Ge2SiO6 (Pna21) / ML-r2SCAN+rVV10 / ΔH_f -2.19 eV/atom
AlSeI (P4212) / ML-r2SCAN+rVV10 / ΔH_f -0.90 eV/atom
HfSc3 (Fm-3m) / ML-r2SCAN+rVV10 / ΔH_f 0.12 eV/atom
Ba8Al3GaAg4 (P3m1, #156) / ML-r2SCAN / ΔH_f -0.24 eV/atom
BaY2Hf4Se12 (P-3m1) / ML-r2SCAN+rVV10 / ΔH_f -1.80 eV/atom
La16Bi16O47S (P1) / ML-B3LYP / ΔH_f -2.43 eV/atom
ScCuAuIn (F-43m, #216) / ML-r2SCAN / ΔH_f -0.51 eV/atom
C9H14Br2O6 (Fdd2, #43) / ML-r2SCAN+rVV10 / ΔH_f -0.42 eV/atom
K2CuAgP2S6 (P-42m, #111) / ML-r2SCAN+rVV10 / ΔH_f -0.69 eV/atom
Cu3Mg16O19 (P1, #1) / ML-r2SCAN+U / ΔH_f -2.65 eV/atom
La8Sb8Pt (P4/nmm, #129) / ML-r2SCAN+rVV10 / ΔH_f -1.40 eV/atom
Sc3Sr4N2 (P-3m1, #164) / ML-r2SCAN+rVV10 / ΔH_f -0.74 eV/atom